Ga5AgSe8 (space group #111) was studied in ML-r2SCAN+rVV10, where its bandgap pressure coefficient αP equals 48 meV/GPa.

Within ML-r2SCAN with HSE06 band edges, H_i in AlSe (space group #187) (defect formation energy minimized over growth conditions) (remark: further charges may be stable) is found to have a defect formation energy ΔHD,q (q = -1, EF = EV) of 2.73 eV.

Within ML-r2SCAN+rVV10, Pnma Ni3B(010) on I41/a AgTcO4(001) is found to have a shortest nearest-neighbor distance across the interface of 1.81 angstrom.

AlGe3N5 (space group P63/m) was studied in ML-DFT (r2SCAN), where its hole DOS mass mdh equals 3.46 m₀.

Within ML-DFT (r2SCAN), Ca10V6O24Te (space group #147) is found to have a Debye temperature of 441 K.

Within ML-DFT (r2SCAN), Na3Gd6Y3BSe11 (space group P-1) is found to have a highest magnetic moment on any atom of 7.3 μ_B.

Within ML-r2SCAN+rVV10, Rb2Nb5Tl8Se25 (space group Pna21) is found to have a Debye temperature of 145 K.

AuCuRh2B (space group #123) was studied in ML-DFT (r2SCAN), where its elastic stiffness constant C12 equals 133 GPa.

CsAsO2 (space group Pbcm) was studied in ML-r2SCAN+rVV10, where its estimated minimum direct band gap equals 4.08 eV.

Zr2TeSe2 (space group #71) was studied in ML-r2SCAN+rVV10, where its minimum plasma frequency equals 2.52 eV.

Within ML-r2SCAN + SOC, K4H5AsO16W3 (space group #2) is found to have a valence-band spin-splitting constant of 0.0000 eV Å.

BiAc2K3S6 (space group #1) (at a temperature of 300 K) was studied in ML-r2SCAN+rVV10, where its median mean free path Λ of thermal energy carriers equals 25.7 nm.